Machine-learning estimates, not calculations

| crystal | theory | remark | work of separation [J m⁻²] |
|---|---|---|---|
| Imma BaPbO3(110) on R3m ZrCl2(0001) | estimated r2SCAN+rVV10 | - | 0.3 |
| hexagonal Zr₅Al₃C (10-10) grown on cubic RuS₂ (100) | estimated r2SCAN+rVV10 | this method failed a lab check: work of separation | 3 |
| enargite-type Cu₃PSe₄ (110) grown on hexagonal K₃Bi (0001) | estimated r2SCAN+rVV10 | - | 0.8 |
| rhombohedral CuInO₂ (11-20) grown on cubic CsCl (100) | estimated r2SCAN+rVV10 | - | 0.6 |